ML-r2SCAN+rVV10 gives Cu$_2$CdSnTe$_4$ (101) [I$\bar{4}$2m] deposited on SnO$_2$ (100) [P4$_2$/mnm], coincidence cell 3 (remark: this method failed a lab check) a work of separation of 0.69 J/m².

ML-r2SCAN+rVV10 with HSE06 band edges gives WSe$_2$ (0001) [P6$_3$/mmc] grown on Ge (111) [Fd$\bar{3}$m] a valence band step from Ge to WSe$_2$ of -0.60 eV.

ML-r2SCAN meta-GGA gives SrCu$_2$Ga (space group R$\bar{3}$m, rhombohedral) (remark: without LO-TO splitting) a highest-frequency Γ mode without LO–TO splitting of 228 cm⁻¹.

ML-r2SCAN+rVV10 predicts that the Rb$_3$Mo$_2$Cl$_9$(112) surface (space group Cm, monoclinic) (from the bulk band edges) has a VBM depth below vacuum of 6.13 eV.

ML-r2SCAN meta-GGA predicts that MgTiNi2Sb2 (space group I-42d) has a m$_e$* of 1.14 m0.

ML-r2SCAN meta-GGA gives Mg4Nb6GaAsO12 (space group R32) a static dielectric constant κ of 17.8.

ML-r2SCAN meta-GGA gives ZnWN$_2$ (space group P6$_3$/mmc, hexagonal) an electronic part of the relative permittivity (ε$_{el}$) of 12.2.

ML-HSE06 hybrid DFT predicts that Cs$_3$As$_5$O$_9$ (space group P31m, trigonal) has an electronic part of the relative permittivity (ε$_{el}$) of 2.86.

ML-r2SCAN+rVV10 with HSE06 band edges gives the NbN (100)/1L SnSe$_2$ contact (remark: this method failed a lab check) a Φ$_{Bn}$ of 0.02 eV.

ML-r2SCAN meta-GGA predicts that the SnGeS$_2$(112) surface (space group P$\bar{4}$m2, tetragonal) (from the bulk band edges) has a VBM depth below vacuum of 4.79 eV.

ML-r2SCAN+rVV10 gives LiYS$_2$ (space group R$\bar{3}$m, rhombohedral) an estimated band gap of 2.35 eV.

ML-r2SCAN meta-GGA predicts that a dilute Cu impurity in body-centered cubic vanadium has a ΔH$_{sol}$ (elemental solute reference) of 0.25 eV.

ML-r2SCAN+rVV10 with HSE06 band edges predicts that Rh (001)/rock salt-structured MgO (110) has a Φ$_{Bn}$ of 3.37 eV.

ML-r2SCAN meta-GGA gives BaCl2·H2O (space group Pnma) (at 300 K) a monoisotopic lattice thermal conductivity of 1.11 W/m·K.

ML-r2SCAN meta-GGA gives the Pd(Ca) alloy at 600 K a free energy change per solute atom on segregation from the bulk to grain boundaries of -0.56 eV.

ML-r2SCAN meta-GGA gives CaMg$_2$Hg$_4$ (space group I4/mmm, tetragonal) an unscreened plasma frequency of 5.64 eV.